formula & space group & theory & ion-clamped dielectric constant \\
\hline
Mg14 Mn5 O32 Ti5 V8 & P-4m2 & ML-r2SCAN & 5.33 \\
O7 Sb2 Sn2 & C2/c & ML-r2SCAN & 4.63 \\